Surrogate-model predictions

crystal & case & theory & migration barrier [eV] \\
\hline
4H-SiC & 0 state of substitutional N on the Si sublattice diffusing with a Si vacancy & ML-predicted r2SCAN & 6.57 \\